# Machine-learning estimates for materials that may not exist (not first-principles results)

| Formula | Space group | System | Functional | Remark | Result |
|---|---|---|---|---|---|
| RhGaF6(11-20) slab | R-3, rhombohedral | - | ML-r2SCAN | - | surface energy 1.09 J/m2 |
| Mo2Nb2Ta | Cmcm, orthorhombic | neutral point defect V_Ta, Ta-rich limit | ML-r2SCAN | - | E_f 3.67 eV |
| MgCu2SiSe4 | I-42m, tetragonal | point defect Si_Mg | ML-HSE06 | further charges may be stable | (1+/0) donor level above the valence band 0.77 eV |
| FeNiB glass (atomic ratio Fe:Ni:B = 64:18:18) | - | - | ML-r2SCAN | a learned potential made the glass; the modulus is about 15% above a fully relaxed glass's | modulus of elasticity 162 GPa |
| V8AcBaAsO25 | P21, monoclinic | - | ML-r2SCAN | - | lattice contribution to the thermal conductivity at room temperature (directional average, single isotope per element, r2SCAN + BTE) 0.92 W m⁻¹ K⁻¹ |
| Mn3Li2K3HO9 | P1, triclinic | calculated at 300 K | ML-r2SCAN+U | - | isotope-pure lattice thermal conductivity (LTC) 1.36 W m⁻¹ K⁻¹ |
| ScBiS3 | P21/m, monoclinic | point defect Cu_Sc | ML-HSE06 | further charges may be stable | (0/1−) acceptor level above the valence band 0.16 eV |
| Eu2Ti4O11 | P43 | - | ML-HSE06, on the structure from r2SCAN | - | ε∞ (HSE06) 4.95 |
| RhPt3Ba6 | P2/m, monoclinic | - | ML-r2SCAN | - | average linear thermal expansion coefficient at room temperature 13.7 10⁻⁶/K |
| Y2La4K6SiSe14 | P21/c, monoclinic | temperature: 300 | ML-r2SCAN | - | lattice contribution to the thermal conductivity at room temperature (directional average, single isotope per element, r2SCAN + BTE) 0.74 W m⁻¹ K⁻¹ |
| interface of Si0.65625Ge0.34375 with Si0.15625Ge0.78125Sn0.0625, coherently strained to (110)-oriented GaAs | - | - | ML-HSE06 + SOC | this method failed a lab check | valence band offset ΔEv (positive if lower in the second layer) -0.40 eV |
| interface of SrSnO3 with LaAl0.25Sc0.75O3, coherently strained to (001)-oriented NdScO3 | - | - | an ML model of a dielectric-dependent hybrid + SOC | this method failed a lab check | valence band offset ΔEv (positive if lower in the second layer) -0.71 eV |